Estimates for ideal, clean interfaces

Formula, Functional, Remark, Work of separation [J/m²]
R-3m RbLuO2(10-14) on P63/mmc WSe2(0001), ML-r2SCAN+rVV10, -, 0.44
P21/m HfSe3(001) on I-42m Cu2WS4(001), ML-r2SCAN+rVV10, -, 0.24
TiSi2 (021) (Cmcm)/TiRu (110) interface, ML-r2SCAN+rVV10, -, 3.99
Hf5Si3 (10-11)/DyCl3 (010) interface, ML-r2SCAN+rVV10, this method failed a lab check: work of separation, 1.29
Cmc21 SrBi2Ta2O9(110) on I-42d CuGaSe2(101), ML-r2SCAN+rVV10, -, 0.9
tetragonal GeO2 (101)/SnSb2Te4 (0001) interface, ML-r2SCAN+rVV10, -, 0.29
Ni (110)/SiO2 (101) (P41212) interface, ML-r2SCAN+rVV10, this method failed a lab check: work of separation, 2.2
Fm-3m LiH(100) on Fd-3m Ge(110), ML-r2SCAN+rVV10, -, 0.46